Ir4 Rh1 Ta5 in #123 by ML-r2SCAN meta-GGA → transport spin polarization 3 %
Al2 Cu1 Sc1 in #123 by ML-r2SCAN meta-GGA → transport spin polarization 0 %
Hf1 Ir1 Os1 Sc1 in #216 by ML-r2SCAN meta-GGA → transport spin polarization 6 %
Ag1 Pt2 Ru3 in #123 by ML-r2SCAN meta-GGA → transport spin polarization 2 %
Ac8 Co1 H4 La8 Zn1 in #123 by ML-r2SCAN meta-GGA → transport spin polarization 1 %
Cu2 Fe3 P4 in #12 by ML-r2SCAN meta-GGA → transport spin polarization 20 %
Ag7 O24 V8 in #6 by ML-r2SCAN meta-GGA → transport spin polarization -68 %
MoAl in P4/nmm by ML-r2SCAN meta-GGA → transport spin polarization 6 %
Mn6 V7 W3 Zr1 in #121 by ML-r2SCAN meta-GGA → transport spin polarization -1 %
Ni2Te8AsN in P2/m by ML-r²SCAN+rVV10 → transport spin polarization 15 %
Cu5 Y1 Zn3 in #193 by ML-r2SCAN meta-GGA → transport spin polarization 10 %
Co5 Sr1 in #74 by ML-r2SCAN meta-GGA → transport spin polarization 64 %
Cr2TaO6 in Pnnm by ML-r²SCAN+U → transport spin polarization 100 %
Sc6MnZn8FeCu in P31m by ML-r2SCAN meta-GGA → transport spin polarization 9 %
Nb2 Pu3 Sr2 Zn3 in #123 by ML-r²SCAN+rVV10 → transport spin polarization -23 %
C1 Mo1 N2 Zr2 in #139 by ML-r2SCAN meta-GGA → transport spin polarization -5 %